Formula	Symmetry	Functional	Result
GaSb0.8125P0.1875/In0.1875Al0.8125As0.6875Sb0.3125 heterojunction, pseudomorphic on InP(001)	-	ML-HSE06+SOC	predicted second layer's gap 1.63 eV
Ti3Ni2Si3	Cmcm	ML-DFT (r2SCAN)	cohesive energy 5.48 eV/atom
Cr3(SeO3)2Cl2	C2/m	ML-r2SCAN+rVV10	gap slope with pressure -33 meV/GPa
PbGa4O8	C2/m	ML-r2SCAN+U and HSE06	birefringence 0.125